Rough figures, taken from calculations and perturbed at random

## polar orthorhombic HfO2, H atom at an interstitial site beside a Sr atom occupying a Hf site
approximate HSE06 results
remark: the host may rearrange around Sr_Hf–H_i(+2); the host may rearrange around Sr_Hf–H_i(+1)
CBM-referenced depth of ε(+2/+1): 5.53 eV

## α-GaN, C_N substitution beside aluminum on the gallium site
approximate HSE06 results
remark: the host may rearrange around C_N(+3)
complex binding energy for total charge +3: -0.32 eV

## α-Al2O3, Cl_O with a neighbouring V_O in charge state +1
approximate HSE06 results
remark: At the highest saddle the closed shell isn't the lowest electronic state
migration enthalpy (within the (0 0 1) plane): 5.12 eV

## zinc-blende GaAs [F-43m], substitutional Te on the As site next to Te at a site normally held by As
approximate HSE06 results
neutral complex dissociation energy: -0.22 eV

## B1 MgO, Al_Mg-Ga_Mg complex
approximate HSE06 results
+2/0 charge-state transition energy above the VBM: 5.24 eV

## bixbyite Sc2O3, first-neighbour pair formed by one Zr atom in place of a host Sc atom and a vacancy left by a missing O atom
approximate HSE06 results
energy of the +2/+1 transition above the valence band top: 3.91 eV

## 4H-SiC [P63mc], S substituting for C directly beside the S-on-C substitution
approximate HSE06 results
remark: S_C–S_C(+4) may not be converged
defect-pair binding energy for S_C(+2) + S_C(+2) → S_C–S_C(+4): -2.04 eV

## β-Ga2O3, nearest-neighbor pair of substitutional N on the O sublattice and a Fe_Ga substitution
approximate HSE06 results
remark: Fe_Ga–N_O(+2) has rearranged away from the named sites; the host may rearrange around Fe_Ga–N_O(+2)
E(+2/+1) − E_VBM: 1.63 eV